Properties predicted by machine learning (not simulated directly)

compound	space group	method	result
Mg3Ta2Al2CdO12	P-3m1	ML-r2SCAN	α_V/3 at 300 K 7 ×10⁻⁶ K⁻¹
Mg2ZnCdS4	I-42m	ML-r²SCAN+rVV10, quasi-harmonic to first order	r²SCAN orientation-averaged coefficient of linear thermal expansion at 300 K 5 ×10⁻⁶ K⁻¹
Sr3GeSi2O9	C2/c	ML-r²SCAN, quasi-harmonic to first order	r²SCAN orientation-averaged coefficient of linear thermal expansion at 300 K 9 ×10⁻⁶ K⁻¹
K8V6S9O10	P63/mmc	ML-r²SCAN+rVV10	α_V/3 at 300 K 20 ×10⁻⁶ K⁻¹